Surrogate-model predictions

ZrO2 in P21/c, Co migration by the interstitial mechanism, monoclinic, charge +3; ML-estimated r2SCAN meta-GGA; migration barrier 3.44 eV